A machine-learned model estimated all of the following values to approximate the stated functional; they are not calculations or measurements. Some random noise has been added.

The work of separation (relaxed separated slabs minus the joined interface, per unit area, with the impurity on its preferred side) obtained with ML-predicted r2SCAN+rVV10 for the V(110)/La2SiO5(-101) (X1 oxyorthosilicate structure) interface with 0.58 ML of F (remark: this method failed a lab check: a work of adhesion's change between two substrates) is about 1.0 J/m².
In this work, the defect-pair binding energy (all species neutral, positive for attraction) for a single La atom replacing Zn and an interstitial Ti atom in adjacent positions in the wurtzite ZnO lattice at the ML-predicted HSE06 level is -0.5 eV.
For Hf5Si3 (Mn5Si3 type) on SiGe(110) with a substitutional Be atom at the interface (remark: an idealized interface), ML-predicted r2SCAN gives the dopant segregation energy (best interface site relative to the semiconductor interior, negative if the interface is preferred) as -1.4 eV.
For the binding energy (energy released when two neutral defects form a neutral pair) for H substituting for Te directly beside Bi at a site normally held by Cd in zinc-blende CdTe, the ML-predicted HSE06 value is 1.6 eV.
Question: For Pt at an interstitial site at the interface that Si(110) forms with Mg (remark: an idealized interface), what is the segregation energy per atom (most stable interface position minus a position inside the semiconductor) in ML-predicted r2SCAN? Answer: about -3.6 eV.
Property: pair binding strength (energy by which the neutral pair lies below its separate neutral constituents); system: one Au atom in an interstitial position and a single La atom replacing In side by side in In2O3 (Ia-3); ML-predicted HSE06 value: 0.1 eV.
ML-predicted r2SCAN puts the interfacial dopant segregation energy for Mg at a site normally held by Si at the interface of Ag on SiGe(001) (remark: an idealized interface) at about -1.2 eV.
Modelling the Pb(001)/NiSi(011) (MnP structure) boundary decorated with 9.1 atoms of N per square nanometre (remark: this method has passed no lab check, and failed one on pairs that react) with ML-predicted r2SCAN+rVV10, one finds that the relaxed work of separation (cost per unit area of detaching the film, with the impurity on the more favourable face) is 1.1 J/m2.
Note on a single Sc interstitial sitting between the Ta2Co film and the Si(001) surface (remark: an idealized interface): bulk-to-interface segregation energy with ML-predicted r2SCAN is -2.5 eV.
The relaxed work of adhesion for a layer of Al(001) on a substrate of Ga2O3(010) (β-gallia structure) with 5.1 Si atoms per square nanometre sandwiched between them (remark: not checked against measurements), according to ML-predicted r2SCAN, is 1.3 J/m2.
Estimated best-site segregation energy (interface minus semiconductor interior) for interstitial Na at the Ge(111) face beneath a layer of La5Si3 (remark: an idealized interface) (ML-predicted r2SCAN): -1.30 eV.
With exchange and correlation described by ML-predicted HSE06, the defect-defect binding energy for a single Au interstitial in the first coordination shell of a single Al interstitial in monoclinic ZrO2 (remark: all defects neutral) is 2.70 eV.
Question: For the NiGe/Si(001) interface with substitutional Zn (remark: an idealized interface), what is the segregation energy (minimum dopant energy over interface sites minus its energy within the semiconductor) in ML-predicted r2SCAN? Answer: about -1.6 eV.
